Machine-learning estimates, not calculations

Crystal, Theory, Remark, Ideal work of separation [J/m²]
AlB2-type YSi2(10-10) on ZrRh3(100), ML-r2SCAN+rVV10, -, 5.99
P42/mnm RuO2(110) on P3121 BeF2(10-11), ML-r2SCAN+rVV10, this method failed a lab check: work of separation, 0.8
CsF(110) on cubic CdS(110), ML-r2SCAN+rVV10, -, 0.76
Ag3Sn(001) on Zr5Te4(110), ML-r2SCAN+rVV10, -, 1.05
Ru2Si(010) on Mg(0001), ML-r2SCAN+rVV10, -, 2.9
MgAl2Se4(0001) on BeTe(111)B, ML-r2SCAN+rVV10, -, 0.23
CuAu(101) on Ta-ended TaB2(0001) (aluminium diboride structure), ML-r2SCAN+rVV10, "this method has passed no lab check, and failed one on pairs that react", 3.99
BaNbO3(100) on RuS2(100), ML-r2SCAN+rVV10, this method failed a lab check: work of separation, 2.06
Ti3Se4(10-10) on BaBr2(100), ML-r2SCAN+rVV10, this method failed a lab check: work of separation, 0.64
Nb(100) on In2S3(001), ML-r2SCAN+rVV10, this method failed a lab check: work of separation, 3.31
La2TiO5(100) on MoSe2(0001), ML-r2SCAN+rVV10, -, 0.45
MoSi2(101) on rhombohedral MoS2(0001), ML-r2SCAN+rVV10, this method failed a lab check: work of separation, 0.43
Nb3Te4(10-10) on MgO(100), ML-r2SCAN+rVV10, this method failed a lab check: work of separation, 0.63
LaH2(111) on Zr5Te6(10-10), ML-r2SCAN+rVV10, -, 1.5
Fd-3m YNi2(111) on P63/mmc K3As(0001), ML-r2SCAN+rVV10, this method failed a lab check: work of separation, 1
MoN(10−11) with a Ca(001) overlayer, ML-r2SCAN+rVV10, "this method has passed no lab check, and failed one on pairs that react", 2.7
PdGe(101) on Cu2ZnGeTe4(001), ML-r2SCAN+rVV10, this method failed a lab check: work of separation, 1.37
In(110) on Mo5Si3(100), ML-r2SCAN+rVV10, -, 2.78
LaZn5(11-21) on V3Sb(110), ML-r2SCAN+rVV10, -, 3.65
TiSe(10-10) on CuSe2(010), ML-r2SCAN+rVV10, -, 1.04
InI(001) on Sr2Si(010), ML-r2SCAN+rVV10, -, 1.23
ZrH2(101) on In(110), ML-r2SCAN+rVV10, -, 1.34
RbI(100) on La2Sn2O7(100), ML-r2SCAN+rVV10, -, 0.84
Sc2O2S(0001) on NaRhO2(0001), ML-r2SCAN+rVV10, -, 0.7